monazite-type VNdO4 by ML-r2SCAN shifted to the HSE06 gap → ideal solar cell efficiency for a 0.5 μm thick absorber with direct absorption only 0.0 %
CdK2O2 [Pbcn] by ML-r2SCAN shifted to the HSE06 gap → ideal solar cell efficiency for a 0.5 μm thick absorber with direct absorption only 6.4 %
Li32Ce3PuTe24 [P-3m1] by ML-r2SCAN shifted to the HSE06 gap → ideal solar cell efficiency for a 0.5 μm thick absorber with direct absorption only 25.2 %
TlScO3 [Pnma] by ML-r2SCAN+U shifted to the HSE06 gap → ideal solar cell efficiency for a 0.5 μm thick absorber with direct absorption only 5.1 %
C26H26Cl2N4O2 [P-1] by ML-r2SCAN+rVV10 shifted to the HSE06 gap → ideal solar cell efficiency for a 0.5 μm thick absorber with direct absorption only 1.7 %
C30H22P6 [P-1] by ML-r2SCAN+rVV10 shifted to the HSE06 gap → ideal solar cell efficiency for a 0.5 μm thick absorber with direct absorption only 0.4 %
Sn5Cd2Zn3As5P5 [P-1] by ML-r2SCAN shifted to the HSE06 gap → ideal solar cell efficiency for a 0.5 μm thick absorber with direct absorption only 21.3 %
Pa2AsPO8F4 [Pmmn] by ML-r2SCAN+rVV10 shifted to the HSE06 gap → ideal solar cell efficiency for a 0.5 μm thick absorber with direct absorption only 0.1 %
K2Na2CePuS6 [I4/mmm] by ML-r2SCAN shifted to the HSE06 gap → ideal solar cell efficiency for a 0.5 μm thick absorber with direct absorption only 22.5 %
N14H13PS [P21] by ML-r2SCAN+rVV10 shifted to the HSE06 gap → ideal solar cell efficiency for a 0.5 μm thick absorber with direct absorption only 0.0 %
PuTbBr6 [C2] by ML-r2SCAN+rVV10 shifted to the HSE06 gap → ideal solar cell efficiency for a 0.5 μm thick absorber with direct absorption only 0.3 %
SrC2O2P2 [R3c] by ML-r2SCAN shifted to the HSE06 gap → ideal solar cell efficiency for a 0.5 μm thick absorber with direct absorption only 0.1 %
Cd3MgCa2Se2S4 [P21/m] by ML-r2SCAN shifted to the HSE06 gap → ideal solar cell efficiency for a 0.5 μm thick absorber with direct absorption only 10.0 %
TlRuMo2O8 [C2/m] by ML-r2SCAN shifted to the HSE06 gap → ideal solar cell efficiency for a 0.5 μm thick absorber with direct absorption only 21.7 %
Tc2BeCs2F18 [P4/nmm] by ML-r2SCAN shifted to the HSE06 gap → ideal solar cell efficiency for a 0.5 μm thick absorber with direct absorption only 3.3 %
C14H6Dy2Cs2O18 [P-1] by ML-r2SCAN+rVV10 shifted to the HSE06 gap → ideal solar cell efficiency for a 0.5 μm thick absorber with direct absorption only 0.0 %
PtRb2I2Cl2 [Cmmm] by ML-r2SCAN+rVV10 shifted to the HSE06 gap → ideal solar cell efficiency for a 0.5 μm thick absorber with direct absorption only 1.1 %
CH8LaLiN2O [C2/c] by ML-r2SCAN+rVV10 shifted to the HSE06 gap → ideal solar cell efficiency for a 0.5 μm thick absorber with direct absorption only 0.0 %
KZn12Ge4O26S2F [R-3m] by ML-r2SCAN shifted to the HSE06 gap → ideal solar cell efficiency for a 0.5 μm thick absorber with direct absorption only 0.0 %
K3In3BaO8 [R-3m] by ML-r2SCAN shifted to the HSE06 gap → ideal solar cell efficiency for a 0.5 μm thick absorber with direct absorption only 7.7 %
ZrKRbF6 [P-31c] by ML-r2SCAN shifted to the HSE06 gap → ideal solar cell efficiency for a 0.5 μm thick absorber with direct absorption only 0.0 %
InIr2Ta2Sb [I-42d] by ML-r2SCAN shifted to the HSE06 gap → ideal solar cell efficiency for a 0.5 μm thick absorber with direct absorption only 20.8 %
HfAlLiS4 [Imma] by ML-r2SCAN shifted to the HSE06 gap → ideal solar cell efficiency for a 0.5 μm thick absorber with direct absorption only 15.7 %
Ta2Sr4O9 [P-3c1] by ML-r2SCAN shifted to the HSE06 gap → ideal solar cell efficiency for a 0.5 μm thick absorber with direct absorption only 0.0 %
Fe6TiSr3I24Cl3 [C2/m] by ML-r2SCAN+U+rVV10 shifted to the HSE06 gap → ideal solar cell efficiency for a 0.5 μm thick absorber with direct absorption only 21.3 %
Al3NiO6 [R3] by ML-r2SCAN+U shifted to the HSE06 gap → ideal solar cell efficiency for a 0.5 μm thick absorber with direct absorption only 12.6 %
BaMgBr4 [R-3m] by ML-r2SCAN+rVV10 shifted to the HSE06 gap → ideal solar cell efficiency for a 0.5 μm thick absorber with direct absorption only 0.0 %
Sc2CrH6 [Fm-3m] by ML-r2SCAN shifted to the HSE06 gap → ideal solar cell efficiency for a 0.5 μm thick absorber with direct absorption only 18.2 %
Fr4GeTe3P4S9 [P-1] by ML-r2SCAN+rVV10 shifted to the HSE06 gap → ideal solar cell efficiency for a 0.5 μm thick absorber with direct absorption only 8.6 %
GdPtF7 [P21/c] by ML-r2SCAN shifted to the HSE06 gap → ideal solar cell efficiency for a 0.5 μm thick absorber with direct absorption only 0.0 %
Se8H9CuF8N4Sb [P4/nmm] by ML-r2SCAN+rVV10 shifted to the HSE06 gap → ideal solar cell efficiency for a 0.5 μm thick absorber with direct absorption only 12.1 %
Ga5Pb2O9I [Pnn2] by ML-r2SCAN shifted to the HSE06 gap + SOC → ideal solar cell efficiency for a 0.5 μm thick absorber with direct absorption only 0.6 %